Estimates, from a fitted model

For each compound: ML-estimated volume modulus [GPa]; ML-estimated enthalpy of formation ΔH_f [eV/atom]; ML-estimated melting point [K]
Eu$_{8}$MnCu$_{2}$Se$_{6}$O$_{9}$: 100 -2.47 1686
GdCrMoO$_{6}$: 120 -2.67 1769
FeRuSi: 210 -0.40 1708
Cu$_{2}$Rb: 29 0.14 748
P$_{2}$S$_{3}$: 14 -0.25 576
Be0.4Ba0.6Se: 45 -1.76 1585
K0.1Rb0.9AlSiO4: 53 -3.14 1577
Re2P2O9 (Cmce): 67 -2.01 1163
F$_{2}$: 4.0 -0.22 78.0
ordered Zn$_{0.5}$Mg$_{0.5}$: 52 -0.12 830
SePO$_{4}$: 42 -1.69 805
K2Ge3OsBr18: 10 -0.84 485
V$_{2}$CS: 200 -0.78 2156
In$_{2}$Rh$_{3}$Se$_{2}$: 100 -0.49 1282
Re$_{3}$As$_{4}$: 170 -0.15 1756
Fe$_{0.92}$Ho$_{0.08}$InF$_{6}$ (R-3, #148): 19 -2.72 1015
BaGd2Co2O7: 140 -2.68 1867
CeP2Ru2: 120 -1.08 1881
EuMoSe4: 39 -1.00 1224
CaNbH$_{3}$: 80 -0.47 1308
Al$_{2}$Te$_{2}$Se: 31 -0.81 1297
SiH$_{4}$: 3.5 0.03 104
Sr$_{2}$Mn$_{0.97}$Si$_{0.03}$GaO$_{5}$: 130 -2.67 1981
YNi$_{4}$P$_{12}$: 140 -0.50 1359
SmLi6: 15 0.01 502
LaSi$_{2}$Au: 110 -0.69 1670
BIrAu (Fdd2, #43): 220 -0.08 1490
Nb2Hf2S9: 38 -1.38 1515
CeTiMoC: 120 -0.44 1860
Sr$_{2}$CaNi$_{2}$(BiO$_{4}$)$_{2}$ (I4/mmm, #139): 80 -2.05 1633
La2GaCo9: 110 -0.17 1391
Nd$_{0.82}$Pb$_{0.18}$FeO$_{3}$: 170 -2.60 1785